Within ML-r2SCAN with HSE06's shift, La0.5Lu0.43Al0.07O1.5 glass (remark: a learned potential made the glass; this method failed a lab check) is found to have an estimated Tauc-plot optical bandgap of 5.1 eV. Al0.18As0.48Se0.34 glass was studied in ML-r2SCAN with HSE06's shift (remark: a learned potential made the glass; this method failed a lab check), where its estimated Tauc-plot optical bandgap equals 1.5 eV. Within ML-r2SCAN with HSE06's shift, SiZrOxNy glass (Si:Zr = 86:14, O:N = 60:40) (remark: a learned potential made the glass; this method failed a lab check) is found to have an estimated Tauc-plot optical bandgap of 3.9 eV. Within ML-r2SCAN with HSE06's shift, TeSiOxNy glass (Te:Si = 89:11, O:N = 63:37) (remark: a learned potential made the glass; this method failed a lab check) is found to have an estimated Tauc-plot optical bandgap of 2.7 eV. Within ML-r2SCAN with HSE06's shift, amorphous Ni84Si12Ba4 oxide (remark: a learned potential made the glass; this method failed a lab check) is found to have an estimated Tauc-plot optical bandgap of 4.1 eV. ZrHfSiSrOxNy glass (Zr:Hf:Si:Sr = 39:27:18:16, O:N = 64:36) was studied in ML-r2SCAN with HSE06's shift (remark: a learned potential made the glass; this method failed a lab check), where its estimated Tauc-plot optical bandgap equals 3.6 eV. Sn0.38In0.27W0.22Ti0.13O2.085 glass was studied in ML-r2SCAN with HSE06's shift (remark: a learned potential made the glass; this method failed a lab check), where its estimated Tauc-plot optical bandgap equals 3.6 eV. AlHfOxNy glass (Al:Hf = 78:22, O:N = 78:22) was studied in ML-r2SCAN with HSE06's shift (remark: a learned potential made the glass; this method failed a lab check), where its estimated Tauc-plot optical bandgap equals 4.6 eV. Within ML-r2SCAN with HSE06's shift, amorphous B87Ca13 oxide (remark: a learned potential made the glass; this method failed a lab check) is found to have an estimated Tauc-plot optical bandgap of 7.4 eV. Within ML-r2SCAN with HSE06's shift, amorphous Si94Zr6 oxynitride with 84% N (remark: a learned potential made the glass; this method failed a lab check) is found to have an estimated Tauc-plot optical bandgap of 3.7 eV. amorphous Y37Al37Nb19La7 oxide was studied in ML-r2SCAN with HSE06's shift (remark: a learned potential made the glass; this method failed a lab check), where its estimated Tauc-plot optical bandgap equals 4.7 eV. Within ML-r2SCAN with HSE06's shift, amorphous Si76Cr24 oxynitride with 10% N (remark: a learned potential made the glass; this method failed a lab check) is found to have an estimated Tauc-plot optical bandgap of 4.5 eV. Within ML-r2SCAN with HSE06's shift, amorphous Co46Si28La16Ti10 oxide (remark: a learned potential made the glass; this method failed a lab check) is found to have an estimated Tauc-plot optical bandgap of 4.2 eV. Within ML-r2SCAN with HSE06's shift, Si0.61Mg0.31Al0.08O1.65 glass (remark: a learned potential made the glass; this method failed a lab check) is found to have an estimated Tauc-plot optical bandgap of 6.2 eV. La0.58Hf0.3Ca0.12O1.59 glass was studied in ML-r2SCAN with HSE06's shift (remark: a learned potential made the glass; this method failed a lab check), where its estimated Tauc-plot optical bandgap equals 5.2 eV. amorphous As37Ga7Se48S8 was studied in ML-r2SCAN with HSE06's shift (remark: a learned potential made the glass; this method failed a lab check), where its estimated Tauc-plot optical bandgap equals 1.5 eV. Within ML-r2SCAN with HSE06's shift, La0.74Hf0.26O1.63 glass (remark: a learned potential made the glass; this method failed a lab check) is found to have an estimated Tauc-plot optical bandgap of 5.2 eV. Sb0.39Se0.61 glass was studied in ML-r2SCAN with HSE06's shift (remark: a learned potential made the glass; this method failed a lab check), where its estimated Tauc-plot optical bandgap equals 1.4 eV. Si0.77Mg0.2P0.03O1.815 glass was studied in ML-r2SCAN with HSE06's shift (remark: a learned potential made the glass; this method failed a lab check), where its estimated Tauc-plot optical bandgap equals 6.7 eV. Within ML-r2SCAN with HSE06's shift, Hf0.57Zr0.26Sr0.17O1.83 glass (remark: a learned potential made the glass; this method failed a lab check) is found to have an estimated Tauc-plot optical bandgap of 5.4 eV. Within ML-r2SCAN with HSE06's shift, Ba0.64In0.05Ge0.13Se0.18 glass (remark: a learned potential made the glass; this method failed a lab check) is found to have an estimated Tauc-plot optical bandgap of 1.7 eV. Si0.67La0.18Li0.15O1.685 glass was studied in ML-r2SCAN with HSE06's shift (remark: a learned potential made the glass; this method failed a lab check), where its estimated Tauc-plot optical bandgap equals 6.6 eV. Within ML-r2SCAN with HSE06's shift, Zn0.53Ge0.25W0.22O1.69 glass (remark: a learned potential made the glass; this method failed a lab check) is found to have an estimated Tauc-plot optical bandgap of 4.1 eV. Fe0.02Te0.29Se0.69 glass was studied in ML-r2SCAN with HSE06's shift (remark: a learned potential made the glass; this method failed a lab check), where its estimated Tauc-plot optical bandgap equals 0.9 eV. Within ML-r2SCAN with HSE06's shift, SiCaBTaOxNy glass (Si:Ca:B:Ta = 53:30:11:6, O:N = 54:46) (remark: a learned potential made the glass; this method failed a lab check) is found to have an estimated Tauc-plot optical bandgap of 4.4 eV. amorphous As37Ge28S35 was studied in ML-r2SCAN with HSE06's shift (remark: a learned potential made the glass; this method failed a lab check), where its estimated Tauc-plot optical bandgap equals 1.2 eV. Within ML-r2SCAN with HSE06's shift, ZrHfAlOxNy glass (Zr:Hf:Al = 49:31:20, O:N = 84:16) (remark: a learned potential made the glass; this method failed a lab check) is found to have an estimated Tauc-plot optical bandgap of 4.0 eV. Zr0.79La0.21O1.895 glass was studied in ML-r2SCAN with HSE06's shift (remark: a learned potential made the glass; this method failed a lab check), where its estimated Tauc-plot optical bandgap equals 5.2 eV. Within ML-r2SCAN with HSE06's shift, Si0.94W0.06O2.06 glass (remark: a learned potential made the glass; this method failed a lab check) is found to have an estimated Tauc-plot optical bandgap of 5.7 eV. BOxNy glass (O:N = 89:11) was studied in ML-r2SCAN with HSE06's shift (remark: a learned potential made the glass; this method failed a lab check), where its estimated Tauc-plot optical bandgap equals 6.3 eV. Zr0.42La0.32Zn0.26O1.58 glass was studied in ML-r2SCAN with HSE06's shift (remark: a learned potential made the glass; this method failed a lab check), where its estimated Tauc-plot optical bandgap equals 5.0 eV. Sc0.46Te0.37Se0.17 glass was studied in ML-r2SCAN with HSE06's shift (remark: a learned potential made the glass; this method failed a lab check), where its estimated Tauc-plot optical bandgap equals 1.9 eV.